Rough figures, taken from calculations and perturbed at random.

Modelling Au migration by the vacancy mechanism in Ni (Fm-3m, fcc, on Ni's site, paired with a vacancy of Ni) with approximate r²SCAN, one finds that the solute-vacancy binding energy (positive if they attract) is 0.3 eV.
In this work, the electron barrier for a LuSi/Si(110) stack, with segregated Sb (remark: this method failed its lab check) at the approximate r²SCAN with HSE06 band edges level is 0.62 eV.
Density functional theory with approximate r²SCAN+rVV10 puts the work of separation for the RbPrSe$_{2}$(10$\bar{1}$4) (R$\bar{3}$m)/B$_{6}$As(10$\bar{1}$1) (R$\bar{3}$m) interface at 0.7 J/m².
Applied to Si0.3125Ge0.6875/Ge on Si0.25Ge0.75(001), approximate HSE06 + spin-orbit coupling gives the electron barrier from the first layer into the second as about 0.08 eV.
In the case of $\mathrm{B_{Si}}$–$\mathrm{C_{O}}$ in α-quartz SiO$_{2}$ (P3$_{2}$21) (remark: B_Si–C_O(+3) may not be converged; the host may rearrange around B_Si–C_O(+3)), the metastable transition level above valence band (+3/+2) from approximate r²SCAN is 1.7 eV.
In the case of $\mathrm{Sr_{La}}$–$\mathrm{V_{O}}$ in A-La$_{2}$O$_{3}$, the transition level above valence band (0/-1) from approximate r²SCAN is about 3.11 eV.
The approximate r²SCAN prediction for the segregation energy (from the interior of Si) of interfacial H_i in Si$_{0.5}$Ge$_{0.5}$/Si(111) (1.95×10¹⁴ cm⁻²) (remark: the alloy is an ordered stand-in) is about 0.02 eV.
For the binding energy (positive if they attract) (Sn_In(+1) + O_i(+1) → Sn_In–O_i(+2)) of $\mathrm{Sn_{In}}$–$\mathrm{O_{i}}$ in bixbyite In$_{2}$O$_{3}$, approximate PBE0 yields about -0.83 eV.
